Approximate values: calculated results with some random noise added.

For nitrogen in titanium at 800 K, the approximate r²SCAN free energy of segregation to grain boundaries is -0.33 eV.
Q: What is the approximate HSE06 binding energy (positive if they attract) (between neutral defects) for the (Sn_In + Mo_In) complex in cubic diindium trioxide? A: about -0.26 eV.
We report the approximate r2SCAN+rVV10 with HSE06 band edges electron barrier for Cu(001) deposited on fluorite-structured CaF2(111) as 3.97 eV.
The table lists the approximate HSE06 binding energy (positive if they attract) (between neutral defects) for the (Vac_Te + Ga_Cd) complex in zinc-blende cadmium(II) telluride (F-43m, no. 216) as 1.01 eV.
The approximate r2SCAN+rVV10 with HSE06 band edges value of the electron barrier for ZrO2(111) (Fm-3m) with a PrMg(111) (Pm-3m) overlayer (remark: this method failed a lab check: a barrier's change between two metals on one substrate; 4f levels left out) is 0.9 eV.
[approximate r2SCAN+rVV10] The unrelaxed work of separation for monolayer GaTe supported on PtTe2 is about 0.50 J/m².
What does approximate r²SCAN give for the unrelaxed work of separation of a-HfO2 with a Hf3Sn metal gate (remark: a learned potential made the glass)? 3.1 J/m².
We consider vacancy-mediated Ag diffusion on the Ru sublattice in hcp elemental ruthenium, for which the approximate r²SCAN solute-vacancy binding energy (positive if they attract) is 0.5 eV.
As for In6WO12(11-20) (R-3) deposited on Y6WO12(11-20) (R-3), the valence offset (film less substrate) with approximate r2SCAN+rVV10 with HSE06 band edges comes out at -0.4 eV.
We consider the (Se_P + O_P) complex in zinc-blende indium monophosphide (remark: the host may rearrange around O_P–Se_P(0)), for which the approximate r²SCAN transition level above valence band (+2/0) is 0.46 eV.
At the approximate r²SCAN level, the energy relative to the main interface site (as an interstitial, in the interface) for an interstitial hydrogen atom at the interface of Al0.5Ga0.5As grown on (001)-oriented GaAs (1.56 × 10¹⁴ atoms per square centimeter) is 0.01 eV.
